Surrogate-model predictions

With ML-estimated r²SCAN+rVV10, we obtain for Pnnm PtGe2(010) on P-42m AgIn5Se8(001) (remark: this method failed a lab check: work of separation) a work of separation of 0.62 J m⁻².

Calculations on C2/m Ni3Sn4(001) on P-4m2 InGaAs2(100) [zincblende (110)] with ML-estimated r²SCAN+rVV10 (remark: this method failed a lab check: work of separation) yield a work of separation of 1.24 J m⁻².

With ML-estimated r²SCAN+rVV10, we obtain for LiTa3O8(110) [C2/c] on a C(100) [Fd-3m] substrate a work of separation of 0.91 J m⁻².

Calculations on GaP(100) [F-43m] on a SrS(100) [Fm-3m] substrate with ML-estimated r²SCAN+rVV10 yield a work of separation of 0.62 J m⁻².